Surrogate-model predictions

MAX-phase Zr2InN(0001)/cubic PtAl(110) junction by ML-estimated r²SCAN+rVV10 → work of separation 3.99 J/m²
tetragonal NbTe4(100)/cubic CoO(100) junction by ML-estimated r²SCAN+rVV10 (remark: this method failed a lab check: work of separation) → work of separation 0.7 J/m²
P63/mmc Pt2Si3(0001) on Pm-3m ZrIr3(100) by ML-estimated r²SCAN+rVV10 → work of separation 5.09 J/m²
cubic Th3P4(110)/cubic Mg2Si(110) junction by ML-estimated r²SCAN+rVV10 → work of separation 1.51 J/m²
orthorhombic TiGe2(111)/face-centered cubic Au(100) junction by ML-estimated r²SCAN+rVV10 → work of separation 2.01 J/m²
Pa-3 PtAs2(110) on F-43m LiZnN(110) by ML-estimated r²SCAN+rVV10 → work of separation 1.26 J/m²
tetragonal Mo5Si3(101)/tetragonal TiAl3(112) junction by ML-estimated r²SCAN+rVV10 → work of separation 3.84 J/m²
orthorhombic CaAg(010)/cubic PbSe(110) junction by ML-estimated r²SCAN+rVV10 (remark: this method failed a lab check: work of separation) → work of separation 1.02 J/m²
Pnnm CuSe2(010) on R-3m CaCN2(11-20) by ML-estimated r²SCAN+rVV10 (remark: this method failed a lab check: work of separation) → work of separation 0.38 J/m²
film of K(110) on NbSi2(11−21) by ML-estimated r²SCAN+rVV10 (remark: this method has passed no lab check, and failed one on pairs that react) → work of separation 1.01 J/m²
rock-salt NbN(100)/monoclinic As2Se3(010) junction by ML-estimated r²SCAN+rVV10 (remark: this method failed a lab check: work of separation) → work of separation 0.69 J/m²
P63/mmc Zn(10-10) on Pnma GdAlO3(110) by ML-estimated r²SCAN+rVV10 (remark: this method failed a lab check: work of separation) → work of separation 0.87 J/m²
face-centered cubic Al(111)/rhombohedral Ti5Al2C3(0001) junction by ML-estimated r²SCAN+rVV10 → work of separation 3.69 J/m²
R-3m PdCoO2(01-15) on Pnnm FeP2(010) by ML-estimated r²SCAN+rVV10 (remark: this method failed a lab check: work of separation) → work of separation 2.54 J/m²
face-centered cubic Pt(111)/cubic Xe(111) junction by ML-estimated r²SCAN+rVV10 (remark: this method failed a lab check: work of separation) → work of separation 0.34 J/m²
hexagonal Hf2S(0001)/tetragonal SrGa4(101) junction by ML-estimated r²SCAN+rVV10 → work of separation 2.95 J/m²
P312 SrGeTeO6(0001) on P3121 GeO2(10-10) by ML-estimated r²SCAN+rVV10 → work of separation 0.88 J/m²
cubic TaN(100)/tetragonal MnF2(100) junction by ML-estimated r²SCAN+rVV10 (remark: this method failed a lab check: work of separation) → work of separation 1.29 J/m²
P4/mmm NbRu(101) on Pnnm FeAs2(101) by ML-estimated r²SCAN+rVV10 (remark: this method failed a lab check: work of separation) → work of separation 3.7 J/m²
CrB-type TaB(111)/hexagonal Nb3Te4(10-10) junction by ML-estimated r²SCAN+rVV10 → work of separation 2.05 J/m²
rutile-type RuO2(110)/orthorhombic YCuS2(100) junction by ML-estimated r²SCAN+rVV10 (remark: this method failed a lab check: work of separation) → work of separation 2.01 J/m²
trigonal SrMg2N2(0001)/rhombohedral Ba2PCl(01-12) junction by ML-estimated r²SCAN+rVV10 → work of separation 0.38 J/m²
Cu3Au-type VIr3(100)/zircon-type NbBO4(110) junction by ML-estimated r²SCAN+rVV10 (remark: this method failed a lab check: work of separation) → work of separation 2.59 J/m²
hexagonal TaSi2(0001)/tetragonal SnO2(100) junction by ML-estimated r²SCAN+rVV10 (remark: this method failed a lab check: work of separation) → work of separation 2.51 J/m²
hexagonal Zr5Si3(10-10)/orthorhombic perovskite LaCrO3(001) junction by ML-estimated r²SCAN+rVV10 (remark: this method failed a lab check: work of separation) → work of separation 3.34 J/m²
P63/mmc Re(10-11) on Pnma PtGe(001) by ML-estimated r²SCAN+rVV10 → work of separation 3.73 J/m²
rhombohedral LiPb(01-12)/orthorhombic ThS2(011) junction by ML-estimated r²SCAN+rVV10 (remark: this method failed a lab check: work of separation) → work of separation 0.75 J/m²
B1 TbTe(100)/cubic HfRu(100) junction by ML-estimated r²SCAN+rVV10 → work of separation 2.38 J/m²
Pm-3m HoMg(100) on Pm-3m TmAu(100) by ML-estimated r²SCAN+rVV10 → work of separation 2.78 J/m²
rutile-type IrO2(101)/B2 TbZn(100) junction by ML-estimated r²SCAN+rVV10 → work of separation 5.61 J/m²
I4/mmm In(001) on I-4 ZnGa2S4(100) by ML-estimated r²SCAN+rVV10 (remark: this method failed a lab check: work of separation) → work of separation 0.65 J/m²
P4/nmm AgLaOS(001) on C2/c Ta2O5(100) by ML-estimated r²SCAN+rVV10 → work of separation 0.79 J/m²